Nd2HfZn10Rh9 (space group P1) was studied in ML-r²SCAN, where its compression modulus equals 142 GPa.

Zr31SbO64 (space group I-4m2) was studied in ML-r²SCAN, where its hole effective mass mh* equals 12.6 mₑ.

Zr3ThO8 (space group P2) (temperature: 300) was studied in ML-r²SCAN, where its isotopically pure average lattice thermal conductivity at 300 K (r2SCAN, BTE) equals 4.3 W/m-K.

Within ML-r²SCAN, the (001) surface of VNi4P2 (space group P42/mnm) is found to have a specific surface energy of 2.02 J/m^2.